Estimated by a model fitted to DFT

With estimated r²SCAN+rVV10, we obtain for P6$_3$/mmc Ti(0001) grown on C2/c ZrMo$_2$O$_8$(20$\bar{1}$) (remark: this method failed a lab check: work of separation) a work per unit area to separate the interface into two free surfaces of 4.89 J/m^2.